Machine-learning estimates, not calculations

According to surrogate HSE06, Hf on Al's site next to Zr on Al's site in θ-Al2O3 has a binding energy of the 0 complex of 1.22 eV.
According to ML-estimated HSE06, the O vacancy adjacent to the Be_Hf substitutional defect in monoclinic HfO2 has a binding energy (positive if they attract) (Be_Hf(-2) + v_O(+2) → Be_Hf–v_O(0)) of 2.28 eV.